OK so the lanthanum silicide LaSi$_6$ has an ML-estimated workfunction of 4.32 eV.
OK so PrAl₈Si₀.₈₄Au₄.₁₆ has an ML-estimated workfunction of 4.20 eV.